Machine-learning estimates, not calculations

formula  method  remark  result
P-31c Ti6O(0001) on P-3m1 La2O3(0001)  estimated r2SCAN+rVV10  this method failed a lab check: work of separation  separation work 2.3 J/m²
I41md TaP(001) on I4/m Ta4N5(100)  estimated r2SCAN+rVV10  -  separation work 3.6 J/m²
NiAl(110) on a Si3N4(0001) (β-silicon nitride structure) substrate  estimated r2SCAN+rVV10  this method failed its lab check  ideal work of separation (W_sep) 2.11 J/m²
hexagonal TaB2(0001) covered by hexagonal Tc(0001)  estimated r2SCAN+rVV10  -  separation work 5.49 J/m²
I4/mcm SrS2(112) on P-4m2 AlInAs2(100) [zincblende (110)]  estimated r2SCAN+rVV10  -  separation work 1.16 J/m²
orthorhombic Mo2C(101) covered by hexagonal Mo2GaC(10-12)  estimated r2SCAN+rVV10  -  separation work 4.93 J/m²
monoclinic NbTe2(20-1) covered by rhombohedral Zr3O(0001)  estimated r2SCAN+rVV10  -  separation work 2.03 J/m²
hexagonal LiO(0001) covered by tetragonal TiAl(110)  estimated r2SCAN+rVV10  this method failed a lab check: work of separation  separation work 2.82 J/m²
Im-3m Nb(111) on Pm-3m TbMg(111)  estimated r2SCAN+rVV10  -  separation work 2.74 J/m²
Cmcm Fe3Al2Si4(001) on Cmcm NiB(010)  estimated r2SCAN+rVV10  -  separation work 3.7 J/m²
R-3m Pt3Te4(0001) on P63mc BeO(10-10)  estimated r2SCAN+rVV10  this method failed a lab check: work of separation  separation work 0.35 J/m²
hexagonal Re(10-10) covered by orthorhombic Pd3Te2(021)  estimated r2SCAN+rVV10  -  separation work 3.13 J/m²
Cmcm YGe3(010) on Fm-3m CaF2(110)  estimated r2SCAN+rVV10  this method failed a lab check: work of separation  separation work 1.25 J/m²
hexagonal Ta5N6(0001) covered by hexagonal ZrNi3(0001)  estimated r2SCAN+rVV10  -  separation work 3.58 J/m²
orthorhombic BaPdS2(010) covered by fcc Cu(111)  estimated r2SCAN+rVV10  this method failed a lab check: work of separation  separation work 1.08 J/m²
orthorhombic BaPbO3(121) covered by fcc Au(100)  estimated r2SCAN+rVV10  this method failed a lab check: work of separation  separation work 1.32 J/m²
tetragonal Ba2OTe(001) covered by orthorhombic Pd7Se4(010)  estimated r2SCAN+rVV10  this method failed a lab check: work of separation  separation work 1.01 J/m²
Fm-3m Al(100) on Pm-3m Pd3Sn(111)  estimated r2SCAN+rVV10  -  separation work 3.06 J/m²
tetragonal FePt(001) covered by trigonal Ti6O(10-10)  estimated r2SCAN+rVV10  -  separation work 5.08 J/m²
orthorhombic SrSi6N8(100) covered by cubic BeS(100)  estimated r2SCAN+rVV10  -  separation work 2.76 J/m²
B2 YAg(110) covered by tetragonal PaAs2(001)  estimated r2SCAN+rVV10  -  separation work 1.81 J/m²
orthorhombic YSi(111) covered by fcc Al(100)  estimated r2SCAN+rVV10  -  separation work 1.9 J/m²
hexagonal NbSi2(10-10) covered by cubic LaMg(100)  estimated r2SCAN+rVV10  -  separation work 2.95 J/m²
P6/mmm YbSi2(11-21) on Ibam SiS2(010)  estimated r2SCAN+rVV10  this method failed a lab check: work of separation  separation work 0.53 J/m²
I-4 Ni3P(110) on R-3m RbNdSe2(10-14)  estimated r2SCAN+rVV10  this method failed a lab check: work of separation  separation work 0.93 J/m²
hexagonal CdSe(11-20) covered by antifluorite Rh2P(111)  estimated r2SCAN+rVV10  this method failed a lab check: work of separation  separation work 1.06 J/m²
La(111) on a TiSi2(010) (C54 structure) substrate  estimated r2SCAN+rVV10  this method has passed no lab check, and failed one on pairs that react  ideal work of separation (W_sep) 2.83 J/m²
Im-3m Mo(100) on P-31m CdAs2O6(10-10)  estimated r2SCAN+rVV10  this method failed a lab check: work of separation  separation work 4.36 J/m²
I4/mmm NbGa3(001) on Fm-3m Pt(110)  estimated r2SCAN+rVV10  -  separation work 4.59 J/m²
V(110) on Mo-ended Mo3Si(110) (A15 structure)  estimated r2SCAN+rVV10  this method has passed no lab check, and failed one on pairs that react  ideal work of separation (W_sep) 5.35 J/m²
tetragonal NiF2(110) covered by orthorhombic Nb2C(100)  estimated r2SCAN+rVV10  this method failed a lab check: work of separation  separation work 1.59 J/m²
tetragonal Nb3B2(100) covered by rock-salt NdTe(100)  estimated r2SCAN+rVV10  -  separation work 2.16 J/m²